Estimates from a network trained on simulations for possibly hypothetical materials:

We ran ML-r²SCAN on Zn2AuMn (P4/mmm) and found that its plasma frequency is 6.47 eV. We ran ML-r2SCAN+rVV10 on the (11-21) surface of CaAl5 (P6/mmm) and found that its work function is 3.98 eV.